ML estimates for possibly hypothetical materials (not simulated directly).

Compound & Symmetry & Theory & Result \\
\hline
Li₂GeSe₂S & Cmc2₁ & ML-r2SCAN+rVV10 & ZPE 40.5 meV per atom \\
Ca4Au3Sn & Pmm2 & ML-r2SCAN & R at λ = 550 nm 49.2 % \\
Fr6H5Br2O & P21/c & ML-r2SCAN + spin-orbit coupling & conduction-band spin splitting 0.0 meV \\
ScGeO & P4/nmm & ML-r2SCAN & spectral position of the reflectivity minimum 520 nm \\